Output of a DFT surrogate (not simulated directly)

Task: estimate the ML-r2SCAN+rVV10 with HSE06 band edges result for a Zn(0001) coating on CaWO4(001).
Answer: E_c − E_F at the interface 1.05 eV

Q: What does ML-r2SCAN+rVV10 with HSE06 band edges give for Pb(111) on BaWO4(101) (scheelite structure)?
A: The E_c − E_F at the interface is 2.71 eV.